Estimates from a network trained on simulations (not simulated directly):

Formula & Symmetry & Functional & Polaron binding energy E$_{pol}$ (electron) [meV] \\
\hline
NaSi2As3 & P42/nmc & ML-r2SCAN meta-GGA & 12 \\